| Formula | Space group | Method | Electron band mass [m0] |
|---|---|---|---|
| monoclinic RaAg<sub>2</sub>HfF<sub>8</sub> | P2<sub>1</sub>, #4 | ML-r2SCAN | 0.62 |
| orthorhombic ordered Ba<sub>0.5</sub>Ca<sub>1.5</sub>Ge | Pmc2<sub>1</sub>, #26 | ML-r2SCAN | 0.275 |